Estimated by a model fitted to DFT

{"formula": "beta-Si3N4", "case": "(Re_Si–B_Si) defect complex", "xc": "ML-predicted DFT-HSE06", "remark": "shallow levels aren't counted", "ε(−/2−) − Ev [eV]": 4.65}
{"formula": "BN", "sg": "F-43m", "case": "C on B's site next to Ti on B's site", "xc": "surrogate DFT-HSE06", "remark": "shallow levels aren't counted", "ε(2+/+) − Ev [eV]": 2.86}
{"formula": "zircon-type HfSiO4", "case": "(Vac_O–Sn_Hf) defect complex", "xc": "ML-estimated DFT-HSE06", "remark": "shallow levels aren't counted", "ε(2+/0) − Ev [eV]": 2.85}
{"formula": "monoclinic HfO2", "case": "(S_O–Mn_Hf) defect complex", "xc": "estimated DFT-HSE06", "remark": "shallow levels aren't counted", "ε(3+/2+) − Ev [eV]": 1.45}